| Formula | Space group | Case | Method | Remark | Result |
|---|---|---|---|---|---|
| Co1 Ga1 P4 | F-43m | phosphorus-on-gallium antisite defect (PGa), growth conditions giving the lowest defect formation energy | ML-r2SCAN with HSE06 band edges | further charges may be stable | energy of defect formation with the Fermi level at the gap centre 1.11 eV |
| Bi1 Cs1 Mg1 O6 Te1 | F-43m | - | ML-DFT (r2SCAN) | - | estimated band gap Eg 2.69 eV |
| Al1 In2 O6 Sc1 | C2/c | - | ML-hybrid DFT (HSE06) | - | estimated band gap Eg 3.70 eV |
| In<sub>2</sub>Ga<sub>3</sub>AlAs<sub>6</sub> | Pc | Dy atom occupying an In lattice site | ML-DD-RSH-CAM | further charges may be stable; 4f levels left out | donor level (0/+) above Ev 0.01 eV |